Estimated by a model fitted to DFT

The Si_Zr-Be_i complex in monoclinic ZrO2 was studied in ML-predicted HSE06 (remark: shallow levels aren't counted), where its transition level above valence band (-1/-2) equals 5 eV. Within surrogate HSE06, a nearest-neighbor pair of Na at a Si site and N substituting for C in 4H-SiC (remark: shallow levels aren't counted) is found to have a -1/-2 level, VBM-referenced of 1.6 eV. The B_Ti-Na_Ti complex in tetragonal SrTiO3 was studied in surrogate HSE06 (remark: shallow levels aren't counted), where its -1/-2 charge-state transition energy above the VBM equals 0.78 eV. A Na atom at an interstitial site paired with a Si interstitial in beta-Si3N4 [P63/m] was studied in ML-HSE06 (remark: shallow levels aren't counted), where its +1/-1 ionization level above the VBM equals 3.57 eV. Within surrogate HSE06, the Sn_Al substitutional defect next to the N-on-As substitution in zinc-blende AlAs [F-43m] (remark: shallow levels aren't counted) is found to have a transition level above valence band (0/-1) of 1.85 eV. Interstitial F next to interstitial Ni in bixbyite Sc2O3 was studied in ML-HSE06 (remark: shallow levels aren't counted), where its ε(+1/0) − E_V equals 2.59 eV. Within ML-predicted HSE06, the 1NN complex of one Hf atom in place of a host Al atom with one Se atom in place of a host O atom in α-Al2O3 (remark: shallow levels aren't counted) is found to have a (-1/-2) level measured from the valence band maximum of 7.91 eV. The C-on-P substitution and an interstitial F atom side by side in zinc-blende InP was studied in ML-estimated HSE06 (remark: shallow levels aren't counted), where its location of ε(0/-2) above the valence band edge equals 0.99 eV. Within surrogate HSE06, a nearest-neighbor pair of iodine on the oxygen site and calcium in place of one magnesium atom in B1 MgO (remark: shallow levels aren't counted) is found to have a transition level above valence band (+2/+1) of 0.54 eV. The C-on-Ga substitution immediately neighbouring the Y-on-Ga substitution in α-GaN was studied in ML-estimated HSE06 (remark: shallow levels aren't counted), where its E(+1/0) − E_VBM equals 3.04 eV. Be at an In site paired with a Na_In substitution in bixbyite In2O3 was studied in estimated HSE06 (remark: shallow levels aren't counted), where its +1/0 level, VBM-referenced equals 0.67 eV. Within surrogate HSE06, one Li atom in an interstitial position paired with La occupying one Hf site at nearest-neighbour distance in polar orthorhombic HfO2 (remark: shallow levels aren't counted) is found to have an energy of the -2/-3 transition above the valence band top of 6.03 eV. The K_Mo-Se_S pair in bulk 2H-MoS2 was studied in ML-predicted HSE06 (remark: shallow levels aren't counted), where its transition level above valence band (+1/0) equals 0.08 eV. Within ML-estimated HSE06, the P_O-S_O complex in α-quartz GeO2 (remark: shallow levels aren't counted) is found to have a transition level above valence band (+3/+2) of 1.14 eV. Within ML-estimated HSE06, the Al_C substitutional defect with a single Ga atom replacing C as its nearest neighbour in cubic diamond (C) (remark: shallow levels aren't counted) is found to have a -1/-2 level, VBM-referenced of 4.55 eV. A N_i interstitial beside a Cl interstitial in rhombohedral LaAlO3 was studied in ML-predicted HSE06 (remark: shallow levels aren't counted), where its thermodynamic charge transition level (+2/+1) from the valence band equals 1.99 eV. The Ti_Ga-Cl_i pair in cubic GaP was studied in ML-HSE06 (remark: shallow levels aren't counted), where its E(-1/-2) − E_VBM equals 2.18 eV. Within ML-estimated HSE06, interstitial C next to interstitial Si in silicon (remark: shallow levels aren't counted) is found to have a +1/0 ionization level above the VBM of 0.57 eV. Within ML-estimated HSE06, the Zr-on-La substitution next to Fe occupying one La site in hexagonal La2O3 (remark: shallow levels aren't counted) is found to have a (+3/+2) level measured from the valence band maximum of 0.28 eV. The Ga_Zr-Ta_Hf complex in Hf0.5Zr0.5O2 in hafnia's polar orthorhombic form, with Hf and Zr in alternate (001) planes was studied in ML-HSE06 (remark: shallow levels aren't counted), where its location of ε(+1/0) above the valence band edge equals 0.72 eV. The Ca_Ga-Se_O pair in β-Ga2O3 [C2/m] was studied in ML-estimated HSE06 (remark: shallow levels aren't counted), where its transition level above valence band (+3/+1) equals 1.21 eV. O on F's site next to a vacancy of F in fluorite CaF2 was studied in surrogate HSE06 (remark: shallow levels aren't counted), where its ε(+3/+2) − E_V equals 0.42 eV. Within surrogate HSE06, a complex of Y in place of one Si atom and a Cu interstitial in quartz (SiO2) [P3221] (remark: shallow levels aren't counted) is found to have a location of ε(+2/+1) above the valence band edge of 0.36 eV. Beryllium substituting for titanium paired with a H_i interstitial in rutile TiO2 was studied in surrogate HSE06 (remark: shallow levels aren't counted), where its thermodynamic charge transition level (+1/-1) from the valence band equals 0.66 eV.